Predictions of a model fitted to DFT for possibly hypothetical materials

trigonal Sc<sub>3</sub>Pd<sub>2</sub>Cu in P-3m1 / ML-r²SCAN / resistivity–mean free path product (ρλ): 9.9 ×10⁻¹⁶ Ω m²
Ca4ThScRh2O12 in P21/c / ML-r²SCAN / stiffness coefficient c<sub>66</sub>: 81.8 GPa
tetragonal MgGa<sub>4</sub>Al<sub>4</sub> in I4/mmm / ML-r²SCAN / stiffness coefficient c<sub>66</sub>: 18.8 GPa
Zn2Mo12IrO9 in Pmmm / ML-r²SCAN / P(E<sub>F</sub>): 1 %
monoclinic GdInI<sub>6</sub> in C2 / ML-r2SCAN+rVV10 / V/N: 42.1 A^3/atom
HfS<sub>2</sub>(0001) deposited on BaSnO<sub>3</sub>(110) / ML-r2SCAN+rVV10 / interface dipole potential step ΔV: 0.12 eV
rhombohedral La<sub>8</sub>P<sub>3</sub>O<sub>4</sub>S in R-3m / ML-r2SCAN+rVV10 / ν: 0.275
Li2SrTiSe4 in I-42m / ML-r2SCAN+rVV10 / density-of-states mass m<sub>d</sub>* for holes: 0.93 m_e
monoclinic Li<sub>3</sub>La<sub>2</sub>PuS<sub>6</sub> in C2/m / ML-r2SCAN+rVV10 shifted to the HSE06 gap / static electronic birefringence: 0.118
Sc6AgAl2 in P42/mnm / ML-r²SCAN / resistivity × MFP, worst axis: 36.8 ×10⁻¹⁶ Ω m²
tetragonal Hf<sub>5</sub>Co<sub>4</sub>Au in P4/mmm / ML-r²SCAN / absorptive part of the interband relative permittivity at 0.5 eV: 55
cubic Rb<sub>2</sub>KInH<sub>6</sub> in Fm-3m / ML-r2SCAN with spin–orbit coupling / valence-band spin splitting: 0.00 meV